In place of calculations or measurements, all entries below give a machine-learned model's estimate of what the named method would yield. Some random noise has been added.

The ML-estimated r2SCAN functional places the segregation energy (negative when the best interface site is more stable than a site inside the semiconductor) for Ni at an interstitial site at the interface that SiGe(001) forms with YGe (remark: an idealized interface) at -1.9 eV.
According to ML-estimated HSE06, the neutral-pair binding energy (positive when the pair is more stable than its separate neutral parts) for substitutional Br on the N site and the N vacancy on neighbouring sites in BN (F-43m) equals 3.4 eV.
Method: ML-estimated HSE06; property: binding energy; structure: a defect pair in SiGe, ordered as zinc blende (the real alloy is random) with S occupying one Si site next to an extra N atom between lattice sites (remark: all defects neutral); value: about 1.4 eV.
With exchange and correlation described by ML-estimated r2SCAN, the work of separation for β-silicon nitride-type Si3N4(10-10) covered first with an amount of Al equivalent to 0.21 ML and then with Pd(111) (remark: not checked against measurements) is about 3.72 J/m².
The value we adopt for the ML-estimated HSE06 pair binding energy (energy of the isolated neutral defects minus that of the neutral pair) of a defect pair in Si (Fd-3m) with a substitutional Ag atom next to Zr substituting for Si is about 1.72 eV.
Within the ML-estimated HSE06 approximation, the defect-pair binding energy for a complex of Fe occupying one Ga site and H at an interstitial site at nearest-neighbour separation in crystalline InGaZnO4, with Ga and Zn ordered in rows (remark: all defects neutral) takes the value about 0.6 eV.
Next is a single Cu atom replacing Mo immediately neighbouring Cl on the Se sublattice in monolayer MoSe2 (remark: all defects neutral), where ML-estimated HSE06 puts the binding energy at 2.34 eV.
Note on a single BeZn3V defect in Si (Fd-3m): total neutral-cluster binding energy with ML-estimated HSE06 is about 6.6 eV.
